Machine-learning estimates for known or invented materials.

* CaSO₄(010) (Cmcm) deposited on SrO(100) (Fm3̄m): ML-r2SCAN+rVV10 with HSE06 band edges valence band offset of CaSO₄ with respect to SrO -3.12 eV
* TiO₂(110) (P4₂/mnm) deposited on GaP(111)B (F4̄3m): ML-r2SCAN+rVV10 with HSE06 band edges valence band offset of TiO₂ with respect to GaP -2.47 eV